Approximate values: calculated results with some random noise added.

System: the O-for-As or O-for-P substitution at the heterointerface of In₀.₅Ga₀.₅P on (001)-oriented GaAs (1.56×10¹⁴ per cm²); functional: approximate r2SCAN; energy at the As site in the seventh atomic layer of GaAs relative to the main interface site: about 0.61 eV.
Turning to manganese incorporated on aluminum, gallium or indium sites at the interface between In₀.₅Al₀.₅As and the In₀.₅Ga₀.₅As(001) substrate (1.44×10¹⁴ per cm²), the approximate r2SCAN substitutional impurity energy on the aluminum site in the bulk region of In₀.₅Al₀.₅As, referenced to the principal interface site amounts to about 0.13 eV.
Method: approximate r2SCAN; property: energy at the As site in the seventh atomic layer of GaAs relative to the main interface site; structure: the N-on-As substitutional defect at the interface of AlAs on (001)-oriented GaAs (1.56×10¹⁴ per cm²); value: about 1.22 eV.
For Cl_i at the Ge/Si(111) heterointerface (1.95×10¹⁴ per cm²) (remark: another sort of site lies lower), the E_rel of the interface interstitial vs. the main interface site at the approximate HSE06 level of theory is about -0.03 eV.
Using approximate r2SCAN, we find that the ΔE vs. main interface site (In site, 3rd atomic layer of InP) for the Fe-for-Al or Fe-for-In substitution at the heterointerface of In₀.₅Al₀.₅As on (001)-oriented InP (1.43×10¹⁴ per cm²) is about 0.01 eV.
